Machine-learning estimates, not calculations

Task: estimate the ML-r2SCAN+rVV10 result for α2-Ti₃Al (101̄0) deposited on tetragonal CuAl₂ (110).
Answer: interfacial work of separation 3.42 J m-2

Q: What does ML-r2SCAN+rVV10 give for cubic Fe (111) deposited on AlB2-type YSi₂ (112̄0)?
A: The interfacial work of separation is 3.69 J m-2.

Q: What does ML-r2SCAN+rVV10 give for tetragonal VNi₃ (112) deposited on rhombohedral MgCN₂ (011̄2) (remark: this method failed a lab check: work of separation)?
A: The interfacial work of separation is 1.17 J m-2.

Q: What does ML-r2SCAN+rVV10 give for 1:2 ordered perovskite Ba₃MgNb₂O₉ (101̄2) deposited on cubic Ge (110)?
A: The interfacial work of separation is 1.08 J m-2.

Q: What does ML-r2SCAN+rVV10 give for bcc Cs (110) deposited on rhombohedral GaF₃ (101̄4) (remark: this method failed a lab check: work of separation)?
A: The interfacial work of separation is 1.38 J m-2.

Task: estimate the ML-r2SCAN+rVV10 result for CsCl-type YbIn (110) deposited on cubic InSb (110) (remark: this method failed a lab check: work of separation).
Answer: interfacial work of separation 1.32 J m-2

Task: estimate the ML-r2SCAN+rVV10 result for Fm-3m Ac(111) on Fm-3m ZrO2(110) (remark: this method failed a lab check: work of separation).
Answer: interfacial work of separation 1.63 J m-2

Q: What does ML-r2SCAN+rVV10 give for rhombohedral LaCuO₃ (011̄2) deposited on hexagonal PbI₂ (0001) (remark: this method failed a lab check: work of separation)?
A: The interfacial work of separation is 0.36 J m-2.

Task: estimate the ML-r2SCAN+rVV10 result for Im-3m Fe(110) on P4/mbm V3B2(110).
Answer: interfacial work of separation 5.37 J m-2

Q: What does ML-r2SCAN+rVV10 give for Pm-3m LaPb3(110) on P6/mmm TaB2(0001)?
A: The interfacial work of separation is 2.47 J m-2.

Q: What does ML-r2SCAN+rVV10 give for fcc Pd (100) deposited on orthorhombic Ni₂Ge (001)?
A: The interfacial work of separation is 3.59 J m-2.

Q: What does ML-r2SCAN+rVV10 give for TiN(001) on MoO2(010) (tugarinovite structure) (remark: this method has passed no lab check, and failed one on pairs that react)?
A: The interfacial work of separation is 1.71 J m-2.

Task: estimate the ML-r2SCAN+rVV10 result for C2/m Sr2Ru3O10(10-1) on Fd-3m YNi2(100).
Answer: interfacial work of separation 3.88 J m-2

Q: What does ML-r2SCAN+rVV10 give for Na(110) on GaN(10−10) (wurtzite structure) (remark: this method failed its lab check)?
A: The interfacial work of separation is 1.07 J m-2.

Q: What does ML-r2SCAN+rVV10 give for P63/mcm Y5Si3(10-10) on C2/m CuAl(11-2)?
A: The interfacial work of separation is 2.95 J m-2.

Task: estimate the ML-r2SCAN+rVV10 result for R-3m As(0001) on R-3m TlBiS2(10-14) (remark: this method failed a lab check: work of separation).
Answer: interfacial work of separation 0.35 J m-2

Task: estimate the ML-r2SCAN+rVV10 result for La₂SiO₅ (100) covered by Ag (001) (remark: this method failed a lab check: a work of adhesion's change between two substrates).
Answer: interfacial work of separation 0.76 J m-2

Task: estimate the ML-r2SCAN+rVV10 result for HfO₂ (011) (Pbca) deposited on rhombohedral Fe₂O₃ (011̄2).
Answer: interfacial work of separation 2.04 J m-2

Task: estimate the ML-r2SCAN+rVV10 result for orthorhombic InGaN₂ (010) [wurtzite (10-10)] deposited on rhombohedral YOF (0001).
Answer: interfacial work of separation 0.69 J m-2

Q: What does ML-r2SCAN+rVV10 give for trigonal Ag₂F (101̄0) deposited on CsCl-type PrCd (100)?
A: The interfacial work of separation is 3.13 J m-2.

Q: What does ML-r2SCAN+rVV10 give for orthorhombic In₄Te₃ (010) deposited on cubic HfPdSn (100)?
A: The interfacial work of separation is 1.02 J m-2.

Q: What does ML-r2SCAN+rVV10 give for cubic LaZn (110) deposited on hexagonal SrPd₅ (0001)?
A: The interfacial work of separation is 3.75 J m-2.

Task: estimate the ML-r2SCAN+rVV10 result for L12 ThRh₃ (110) deposited on tetragonal BaTiO₃ (100) (remark: this method failed a lab check: work of separation).
Answer: interfacial work of separation 2.47 J m-2

Task: estimate the ML-r2SCAN+rVV10 result for orthorhombic KO (111) deposited on orthorhombic SrSi₆N₈ (010).
Answer: interfacial work of separation 0.53 J m-2